amorphous C64Zr21Al15 oxynitride with 28% N / ML-r2SCAN+rVV10 (remark: a learned potential made the glass) / E: 88 GPa
BeHgTeS (space group Cm) / ML-r2SCAN / εs: 15.2
Tl2NiF4 (space group I4/mmm) / ML-HSE06 / estimated bandgap: 4.41 eV
BeCa2P2 (space group I41/amd) / ML-r2SCAN / shear modulus: 40.8 GPa
3C-SiC(001) with an ytterbium overlayer / ML-r2SCAN / interfacial energy: 1.18 J/m²
Ba2Sr4Co3Ag3P6 (space group P-6m2) / ML-HSE06 / estimated bandgap: 0.00 eV
CdTi/zirconia, with 2 O/nm² at the interface / ML-r2SCAN (remark: a learned potential made the glass; this method failed a lab check) / effective work function (EWF): 3.66 eV
La5Sb3 (space group Cm), (310) facet / ML-RPBE / adsorption energy of atomic chlorine at the GGA-RPBE level: -3.01 eV
BaAsF5 (space group Pbcm), (100) surface, from the bulk band edges / ML-HSE06 / valence band maximum below the vacuum level: 8.02 eV
sillenite Bi12GeO20(110)/γ-AgI(110) / ML-r2SCAN+rVV10 with HSE06 band edges / hole barrier from Bi12GeO20 into AgI: -0.98 eV
amorphous Ta59Cs32Ge9 oxide / ML-r2SCAN+rVV10 (remark: a learned potential made the glass) / E: 56 GPa
PdGeF6 (space group P-31c) / ML-r2SCAN / hole mass: 25.1 m0
Sc5Ga3 (space group C2/m), (001) surface / ML-r2SCAN / surface formation energy: 1.35 J/m²
NaZnPO4 (space group P21/c) / ML-r2SCAN / εs: 5.46
Li2PuZn2Cd2F14 (space group C2/c) / ML-HSE06 / estimated bandgap: 3.86 eV
AcOCl (space group Pmmn), at 300 K / ML-r2SCAN+U+rVV10 / lattice contribution to thermal conductivity in the isotopically pure limit: 4.9 W m-1 K-1
beryllium(0001)/scandium oxide (110) (bixbyite structure) / ML-r2SCAN+rVV10 with HSE06 band edges / n-type Schottky barrier height: 2.02 eV
Zr2W3Re (space group R-3m), (01-12) facet / ML-r2SCAN / E_vac − EF: 3.97 eV
Al8Zn2CrNi3 (space group P42mc), neutral Zn vacancy, Zn-rich / ML-r2SCAN / defect formation energy: 0.39 eV
Ag3In on Si(110), with segregated Al / ML-r2SCAN with HSE06 band edges (remark: this method failed a lab check) / n-type Schottky barrier height: 0.68 eV
monolayer palladium disulfide/cobalt(0001) / ML-r2SCAN+rVV10 with HSE06 band edges (remark: this method failed a lab check) / n-type Schottky barrier height: 0.76 eV
thallium(0001)/Ti-terminated calcium titanate (010) (orthorhombic perovskite structure) / ML-r2SCAN+rVV10 with HSE06 band edges / n-type Schottky barrier height: 0.30 eV
CsGeI2Br (space group Cm) / ML-r2SCAN and r2SCAN+rVV10 / εs: 21.1
Nb5Bi (space group C2/m) / ML-r2SCAN / bulk modulus B0: 155 GPa
rhodium(001)/yttrium orthoaluminate (010) (orthorhombic perovskite structure) / ML-r2SCAN+rVV10 with HSE06 band edges / n-type Schottky barrier height: 4.32 eV
ordered Ba1.5Sr0.5PF (space group Cm) / ML-r2SCAN / effective mass of electrons: 0.54 m0
cobalt(0001)/Sr-terminated strontium hafnate (010) (orthorhombic perovskite structure) / ML-r2SCAN+rVV10 with HSE06 band edges / n-type Schottky barrier height: 2.30 eV
amorphous AlLaSiOxNy (Al:La:Si = 65:29:6, O:N = 50:50) / ML-r2SCAN with HSE06's shift (remark: a learned potential made the glass; this method failed a lab check) / estimated Tauc bandgap Eg: 3.95 eV
amorphous Hf0.73Ti0.14Ta0.08Mg0.05O1.99 / ML-r2SCAN (remark: a learned potential made the glass) / static dielectric constant: 20.1
Ti2Co2In (space group P4/mbm), (201) facet / ML-r2SCAN / E_vac − EF: 4.21 eV
amorphous Sb0.12Se0.88 / ML-r2SCAN+rVV10 (remark: a learned potential made the glass) / E: 13.6 GPa
interface of germanium with Cd0.9375Zn0.0625S (substrate: Zn0.0625Cd0.9375S(110)) / ML-HSE06 + spin-orbit coupling (remark: this method failed a lab check) / electron barrier from Ge into Zn0.0625Cd0.9375S: -0.02 eV